Ba3TiS5 (I4/mcm), (001) surface; ML-r²SCAN+rVV10; ionization energy: 4.47 eV
KNa$_{3}$Cu$_{2}$H$_{2}$Br$_{9}$Cl$_{3}$ (Pmmn); ML-r²SCAN+rVV10; mean electron effective mass: 2.04 m_e